These calculated values have been blurred a little, so none is exact

| Compound | Symmetry | System | Functional | Remark | Result |
|---|---|---|---|---|---|
| wurtzite GaN | P63mc | As on N's site next to Zn on Ga's site | approximate HSE06 | As_N–Zn_Ga can rearrange into a lower defect | binding energy (positive if they attract) (As_N(0) + Zn_Ga(-1) → As_N–Zn_Ga(-1)) 0.17 eV |
| baddeleyite-type HfO₂ | - | Zr_Hf-Oᵢ associate | approximate HSE06 | - | binding energy (positive if they attract) (Zr_Hf(0) + O_i(-2) → Zr_Hf–O_i(-2)) -0.01 eV |
| AlAs | - | diffusion of interstitial bromine, -1 charge state | approximate HSE06 | - | migration barrier (in all three dimensions) 1.13 eV |
| β-Si3N4 | P63/m | Ge on Si's site next to a vacancy of N | approximate HSE06 | - | transition level above valence band (-2/-3) 4.84 eV |
| ordered zincblende SiGe | - | diffusion of interstitial nitrogen, -1 charge state | approximate HSE06 | - | migration barrier (in all three dimensions) 1.09 eV |
| 4H-SiC | P63mc | Sc on Si's site next to interstitial C | approximate HSE06 | - | binding energy (positive if they attract) (Sc_Si(-1) + C_i(-1) → Sc_Si–C_i(-2)) 0.71 eV |
| zircon-type HfSiO₄ | - | Vac_O-Hᵢ associate | approximate HSE06 | the atom fills the vacancy | transition level above valence band (+3/+1) 2.37 eV |
| rhombohedral LaAlO₃ | R3̄c, no. 167 | Ca_La-Vac_Al associate | approximate HSE06 | the host may rearrange around Ca_La–v_Al(+1); a lower state of Ca_La–v_Al(+1) may be missing; the host may rearrange around Ca_La–v_Al(0) | transition level above valence band (+1/0) 0.62 eV |
| A-La₂O₃ | - | Sr_La-Vac_La associate | approximate HSE06 | - | binding energy (positive if they attract) (Fermi level at the conduction band's bottom) -0.35 eV |
| AlN | - | Y_Al-Vac_N associate | approximate HSE06 | - | transition level above valence band (0/-1) 4.15 eV |
| BN | F-43m | Be on B's site next to C on N's site | approximate HSE06 | - | transition level above valence band (0/-1) 1.96 eV |
| Si | - | Sb_Si-Oᵢ associate | approximate HSE06 | - | binding energy (positive if they attract) (between neutral defects) 0.03 eV |